Approximate values from a learned model for possibly hypothetical materials (not first-principles results)

Within ML-r2SCAN+rVV10, BaO₂ (001) covered by Ba₃P₂O₈ (0001) (remark: this method failed a lab check) is found to have a work per unit area to separate the interface into two free surfaces of 0.4 J/m².

I-42d AgAlS2(101) on F-43m ScCrSb(110) was studied in ML-r2SCAN+rVV10 (remark: this method failed a lab check), where its work per unit area to separate the interface into two free surfaces equals 1.5 J/m².

BaO₂ (001) covered by Si (110) was studied in ML-r2SCAN+rVV10 (remark: this method failed a lab check), where its work per unit area to separate the interface into two free surfaces equals 2.5 J/m².

Within ML-r2SCAN+rVV10, RbH (100) covered by KI (100) (remark: this method failed a lab check) is found to have a work per unit area to separate the interface into two free surfaces of 0.2 J/m².

Xe (100) covered by Ba₂ZrO₄ (001), coincidence cell 3 was studied in ML-r2SCAN+rVV10 (remark: this method failed a lab check), where its work per unit area to separate the interface into two free surfaces equals 0.2 J/m².

Within ML-r2SCAN+rVV10, MgAl₂C₂ (0001) covered by In₄Sn₃O₁₂ (100) (remark: this method failed a lab check) is found to have a work per unit area to separate the interface into two free surfaces of 2.0 J/m².

Within ML-r2SCAN+rVV10, rhombohedral LaAlO₃ (112̄0) covered by WN (0001) (remark: this method failed a lab check) is found to have a work per unit area to separate the interface into two free surfaces of 2.5 J/m².

Ca₃SiO (100) covered by rhombohedral GeTe (112̄0) was studied in ML-r2SCAN+rVV10 (remark: this method failed a lab check), where its work per unit area to separate the interface into two free surfaces equals 1.3 J/m².

P63mc CdSe(11-20) on C2/c Cu6Sn5(001) was studied in ML-r2SCAN+rVV10 (remark: this method failed a lab check), where its work per unit area to separate the interface into two free surfaces equals 0.9 J/m².

PrOBr (001) covered by Co₂FeSi (110) was studied in ML-r2SCAN+rVV10 (remark: this method failed a lab check), where its work per unit area to separate the interface into two free surfaces equals 0.3 J/m².

TiS₃ (001) covered by ZrN (100) was studied in ML-r2SCAN+rVV10 (remark: this method failed a lab check), where its work per unit area to separate the interface into two free surfaces equals 1.8 J/m².

Within ML-r2SCAN+rVV10, InGaAs₂ (100) [zincblende (110)] covered by SrGa₄ (103), coincidence cell 4 (remark: this method failed a lab check) is found to have a work per unit area to separate the interface into two free surfaces of 1.1 J/m².

Within ML-r2SCAN+rVV10, Im-3m Li(110) on P-3m1 BaMg2As2(10-11) (remark: this method failed a lab check) is found to have a work per unit area to separate the interface into two free surfaces of 0.7 J/m².

BPO₄ (100) covered by CuAu₃ (111) was studied in ML-r2SCAN+rVV10 (remark: this method failed a lab check), where its work per unit area to separate the interface into two free surfaces equals 0.2 J/m².

Within ML-r2SCAN+rVV10, RuTe₂ (110) covered by Al (100), coincidence cell 3 (remark: this method failed a lab check) is found to have a work per unit area to separate the interface into two free surfaces of 1.7 J/m².

Within ML-r2SCAN+rVV10, Si (110) covered by ZrB₁₂ (100), coincidence cell 2 (remark: this method failed a lab check) is found to have a work per unit area to separate the interface into two free surfaces of 2.8 J/m².

Cs₂PbCl₆ (110) covered by LaCuOS (102) was studied in ML-r2SCAN+rVV10 (remark: this method failed a lab check), where its work per unit area to separate the interface into two free surfaces equals 0.7 J/m².

Within ML-r2SCAN+rVV10, InAs (110) covered by V₂AlC (0001) (remark: this method failed a lab check) is found to have a work per unit area to separate the interface into two free surfaces of 2.8 J/m².

NiSi (001) covered by MgCu₂ (100) was studied in ML-r2SCAN+rVV10 (remark: this method failed a lab check), where its work per unit area to separate the interface into two free surfaces equals 3.1 J/m².

VH₂ (111) covered by tetragonal PbTiO₃ (100) was studied in ML-r2SCAN+rVV10 (remark: this method failed a lab check), where its work per unit area to separate the interface into two free surfaces equals 1.2 J/m².

Pnma Sb2Se3(101) on Immm CsO(011) was studied in ML-r2SCAN+rVV10 (remark: this method failed a lab check), where its work per unit area to separate the interface into two free surfaces equals 0.3 J/m².

WSe₂ (0001) covered by TaS₂ (0001) was studied in ML-r2SCAN+rVV10 (remark: this method failed a lab check), where its work per unit area to separate the interface into two free surfaces equals 0.4 J/m².

Within ML-r2SCAN+rVV10, cubic La₂O₃ (110) covered by Ag₃PS₄ (010) (remark: this method failed a lab check) is found to have a work per unit area to separate the interface into two free surfaces of 0.7 J/m².

CaMoO₄ (101) covered by PdGe (011) was studied in ML-r2SCAN+rVV10 (remark: this method failed a lab check), where its work per unit area to separate the interface into two free surfaces equals 0.6 J/m².